Estimates for ideal, clean interfaces

tetragonal BaSe3(101) on top of cubic Na2Se(111) by surrogate r2SCAN+rVV10 -> interfacial work of separation 0.4 J/m^2
Fd-3m LaMg2(100) on Pnnm In4Se3(010) by surrogate r2SCAN+rVV10 (remark: this method failed a lab check: work of separation) -> interfacial work of separation 1.6 J/m^2
Cmcm ScSi(111) on I41/amd ZrSiO4(110) by surrogate r2SCAN+rVV10 (remark: this method failed a lab check: work of separation) -> interfacial work of separation 1.1 J/m^2
Sr(001) on Nb2O5(100) (B-type pentoxide structure) by surrogate r2SCAN+rVV10 (remark: this method failed a lab check: a work of adhesion's change between two substrates) -> interfacial work of separation 1.9 J/m^2
Fm-3m Pb(100) on Fm-3m LiCl(100) by surrogate r2SCAN+rVV10 (remark: this method failed a lab check: work of separation) -> interfacial work of separation 0.3 J/m^2
tetragonal Mo2B(211) on top of cubic AgBr(100) by surrogate r2SCAN+rVV10 (remark: this method failed a lab check: work of separation) -> interfacial work of separation 1.6 J/m^2
Pnma Pd3B(010) on R-3m KHoS2(10-14) by surrogate r2SCAN+rVV10 (remark: this method failed a lab check: work of separation) -> interfacial work of separation 1.2 J/m^2
monoclinic Pt3Si(11-1) on top of cubic LaAlO3(110) by surrogate r2SCAN+rVV10 (remark: this method failed a lab check: work of separation) -> interfacial work of separation 1.5 J/m^2